Surrogate-model predictions

| Compound | Functional | Remark | Work of separation [J/m^2] |
|---|---|---|---|
| BaSe3(100)/Li2CeP2(10-11) | ML-r²SCAN+rVV10 | - | 0.8 |
| Nb3Te(100)/V3Ge(100) | ML-r²SCAN+rVV10 | - | 3.9 |
| SiTe2(0001)/YOF(0001) | ML-r²SCAN+rVV10 | this method failed a lab check: work of separation | 0.34 |
| Rh2O3(100)/MgS(100) | ML-r²SCAN+rVV10 | - | 2.56 |